Wherever a method is named below, the value is a machine-learned estimate of what it would give, not a calculation or measurement. Some random noise has been added.

The ML-r²SCAN data give the segregation energy for indium at a site normally held by Ge placed at the YSb (rock salt)-on-Ge(100) interface (remark: an idealized interface) as -1.4 eV.
Density functional theory with ML-HSE06 puts the binding energy (> 0 is attractive) for neutral defects for an interstitial carbon atom paired with an interstitial molybdenum atom (C$_{\mathrm{i}}$–Mo$_{\mathrm{i}}$) in GaSb at 2.2 eV.
Note that the ML-HSE06 interstitial detachment energy (cost of moving the added interstitial far from the cluster, all species neutral) for an interstitial nitrogen atom bound to the Sn2V complex in diamond-cubic Ge (Fd-3m) is 3.1 eV.
Evaluating the interstitial binding energy (relative to the existing neutral cluster and a distant neutral interstitial, positive if bound) for an extra molybdenum atom between lattice sites added to a vacancy with three P on neighbouring lattice sites in silicon-I with ML-HSE06 gives 2.8 eV.
If you need the complex binding energy for neutral defects (isolated defects minus complex) for the C_In–Fe_In center in InP, ML-HSE06 gives 0.3 eV.
The entry for TiN(001) on Hf-terminated SrHfO3(101) (orthorhombic perovskite structure) with 9.0e14 carbon atoms per square centimetre where the two meet (remark: this method failed a lab check: a work of adhesion's change between two substrates) records the ML-r2SCAN+rVV10 work of separation (relaxed separated slabs minus the joined interface, per unit area, with the impurity on its preferred side) as about 0.6 J/m2.
[ML-HSE06] The binding energy (positive if they attract) (between neutral defects) for the complex formed by a La-on-Mo substitution and a Ru-on-Mo substitution in 2H-MoS2 (P63/mmc, no. 194) is about 0.5 eV.
Checked the ML-HSE06 binding energy (positive if they attract) (between neutral defects) for interstitial C next to interstitial Sc in 4H-SiC (P63mc) and got 3.1 eV.
ML-r2SCAN+rVV10 film-substrate work of separation (including relaxation, with the impurity remaining on the surface where it is more stable) for the Al(001)/TaSi2(0001) (C40 structure) boundary decorated with sulfur at a coverage of 0.67 ML (remark: this method has passed no lab check, and failed one on pairs that react): 1.1 J/m2.
The value we adopt for the ML-HSE06 binding energy E<sub>b</sub> for neutral defects (energy released on pairing) of a complex of Sr at a substitutional site and Hf at a substitutional site in Si (silicon) is 3.14 eV.
We consider the Mn–C complex (Mn_Si–C_i) in zincblende Si0.5Ge0.5 (F-43m, no. 216, an ordered alloy), for which the ML-HSE06 complex binding energy for neutral defects (positive means attraction) is 2.4 eV.
Entry for one antimony atom in place of a host Si atom at the buried interface of IrSn2-covered Si(110) (remark: an idealized interface): ML-r²SCAN bulk-to-interface transfer energy (dopant energy at the best interface site minus that in the semiconductor) = -0.5 eV.
The dopant segregation energy (best interface site relative to the semiconductor interior, negative if the interface is preferred) for an extra zirconium atom between lattice sites sitting between the LaGe film and the Ge(100) surface (remark: an idealized interface), according to ML-r²SCAN, is -2.4 eV.
